Properties predicted by machine learning for real and hypothetical materials (not calculations)

With ML-r2SCAN+U, we obtain for TlCe(CO3)2 (C2/c) (remark: without LO-TO splitting) a highest phonon wavenumber at q = 0 (without LO–TO splitting) of 1477 cm-1. Calculations on La4Pa2NiTe5 (Cmmm) with ML-r2SCAN+rVV10 (remark: without LO-TO splitting) yield a highest phonon wavenumber at q = 0 (without LO–TO splitting) of 181 cm-1. With ML-r2SCAN+U, we obtain for Cs2Ti(H2P2O7)2·2H2O (P-1) (remark: without LO-TO splitting) a highest phonon wavenumber at q = 0 (without LO–TO splitting) of 3500 cm-1. With ML-r2SCAN+rVV10, we obtain for W26S53 (Cm) (remark: without LO-TO splitting) a highest phonon wavenumber at q = 0 (without LO–TO splitting) of 466 cm-1. With ML-r2SCAN+U, we obtain for nickel tantalate (Pnnm) (remark: without LO-TO splitting) a highest phonon wavenumber at q = 0 (without LO–TO splitting) of 897 cm-1. With ML-r2SCAN+rVV10, we obtain for Co3H3TlO3 (P21/c) (remark: without LO-TO splitting) a highest phonon wavenumber at q = 0 (without LO–TO splitting) of 2790 cm-1. With ML-r2SCAN, we obtain for FeTaSi (P4/nmm) (remark: without LO-TO splitting) a highest phonon wavenumber at q = 0 (without LO–TO splitting) of 419 cm-1. Calculations on Ga4C2SO (C2/c) with ML-r2SCAN (remark: without LO-TO splitting) yield a highest phonon wavenumber at q = 0 (without LO–TO splitting) of 760 cm-1. Calculations on Sc8Te3 (R-3m) with ML-r2SCAN+rVV10 (remark: without LO-TO splitting) yield a highest phonon wavenumber at q = 0 (without LO–TO splitting) of 260 cm-1. Calculations on CuMgAs2O7 (P-1) with ML-r2SCAN (remark: without LO-TO splitting) yield a highest phonon wavenumber at q = 0 (without LO–TO splitting) of 931 cm-1. Calculations on TiSiWO6 (P-31c) with ML-r2SCAN+U (remark: without LO-TO splitting) yield a highest phonon wavenumber at q = 0 (without LO–TO splitting) of 836 cm-1. Calculations on K2Na2SnGeO6 (P21/c) with ML-HSE06 (remark: without LO-TO splitting) yield a highest phonon wavenumber at q = 0 (without LO–TO splitting) of 784 cm-1.